Surrogate-model predictions

{"formula": "C", "sg": "Fd-3m", "case": "vacancy of C next to interstitial Mn", "xc": "ML-estimated HSE06", "binding energy Eb for neutral pair from neutral constituents (energy released on pairing) [eV]": 9.32}
{"formula": "beta-Ga2O3", "case": "Hf substituting for Ga next to vanadium at an interstitial site", "xc": "surrogate HSE06", "binding energy Eb for n-type limit, EF = Ec (energy released on pairing) [eV]": 0.13}
{"formula": "alpha-Ge", "case": "(B_{Ge}–N_{i}) defect complex", "xc": "ML-estimated HSE06", "binding energy Eb for B_{Ge}[-] + N_{i}[+] → (B_{Ge}–N_{i})[0] (energy released on pairing) [eV]": 1.07}
{"formula": "rhombohedral LaAlO3", "case": "(Mg_{La}–Sb_{Al}) defect complex", "xc": "ML-estimated HSE06", "binding energy Eb for Mg_{La}[-] + Sb_{Al}[2+] → (Mg_{La}–Sb_{Al})[+] (energy released on pairing) [eV]": 0.61}
{"formula": "wurtzite AlN", "sg": "P63mc", "case": "vacancy of Al next to interstitial Ni", "xc": "ML-HSE06", "binding energy Eb for neutral pair from neutral constituents (energy released on pairing) [eV]": 4.3}
{"formula": "α-quartz SiO2", "sg": "P3221", "case": "(P_{O}–Se_{O}) defect complex", "xc": "ML-HSE06", "binding energy Eb for p-type limit, EF = Ev (energy released on pairing) [eV]": 0.59}
{"formula": "rutile TiO2", "sg": "P42/mnm", "case": "C on Ti's site next to W on Ti's site", "xc": "ML-HSE06", "binding energy Eb for C_{Ti}[2-] + W_{Ti}[+] → (C_{Ti}–W_{Ti})[-] (energy released on pairing) [eV]": 0.5}
{"formula": "monoclinic ZrO2", "sg": "P21/c", "case": "(Ge_{Zr}–Zr_{i}) defect complex", "xc": "ML-HSE06", "binding energy Eb for Fermi level at the host's own trapped hole's level (energy released on pairing) [eV]": 0.54}